Properties predicted by machine learning for known or invented materials (not calculations)

## rubidium beryllium selenide (Rb₂Be₃Se₄) (Ibam, #72)
ML-r2SCAN+rVV10 results
bulk modulus: 33 GPa

## Y4AsS3 (Cmmm)
ML-r2SCAN results
bulk modulus: 91 GPa

## lanthanum rhodium boride (La₅Rh₁₄B₁₀) (Fmmm, #69)
ML-r2SCAN results
bulk modulus: 198 GPa

## BeSc6Se8 (Fm-3m)
ML-r2SCAN results
bulk modulus: 77 GPa

## Sr5MgAg4Pd2Au2 (C2/m)
ML-r2SCAN results
bulk modulus: 43 GPa

## Ba₅Cu₅Sn intermetallic (P6̄m2, #187)
ML-r2SCAN results
bulk modulus: 28 GPa

## Zr2Co6S (Fm-3m)
ML-r2SCAN results
bulk modulus: 192 GPa

## Na9AgAuBr6Cl7 (P2/m)
ML-r2SCAN+rVV10 results
bulk modulus: 23 GPa

## C₁₀H₇N₃O₅Cd (Cc, #9)
ML-r2SCAN+rVV10 results
bulk modulus: 23 GPa

## thulium zinc germanide (Tm₂Zn₆Ge₃) (P6̄2m, #189)
ML-r2SCAN results
bulk modulus: 90 GPa

## FeSb₃O₉ (P2₁/m, #11)
ML-r2SCAN results
bulk modulus: 163 GPa

## cesium manganese zirconium sulfide (CsMnZrS₃) (Cmcm, #63)
ML-r2SCAN+rVV10 results
bulk modulus: 38 GPa

## copper palladium antimonide (CuPd₉Sb₂) (P4/mmm, #123)
ML-r2SCAN results
bulk modulus: 167 GPa

## Ta₆Co₆B₇P₃ (P2, #3)
ML-r2SCAN results
bulk modulus: 270 GPa

## Sc₆PdAl₂ intermetallic (P6̄2m, #189)
ML-r2SCAN results
bulk modulus: 74 GPa

## Be₂SnGeAs₄ (I4̄, #82)
ML-r2SCAN results
bulk modulus: 73 GPa

## sodium indium hafnium oxide (Na₂InHfO₆) (P2₁/c, #14)
ML-r2SCAN results
bulk modulus: 116 GPa

## barium americium tantalum oxide (Ba₂AmTaO₆) (R3̄, #148)
ML-r2SCAN results
bulk modulus: 137 GPa

## Ta₅Cu₇Hg₂W₄ intermetallic (Imm2, #44)
ML-r2SCAN results
bulk modulus: 189 GPa

## lanthanum platinum carbide (LaPtC₂) (Amm2, #38)
ML-r2SCAN results
bulk modulus: 142 GPa

## Ir₄BeGa₃ intermetallic (P4/mmm, #123)
ML-r2SCAN results
bulk modulus: 256 GPa

## YBi2PuO8 (C2/m)
ML-r2SCAN results
bulk modulus: 86 GPa

## Ca(NH2)2 (P21/c)
ML-r2SCAN results
bulk modulus: 27 GPa

## copper cadmium oxide (Cu₂CdO₄) (Fddd, #70)
ML-r2SCAN results
bulk modulus: 82 GPa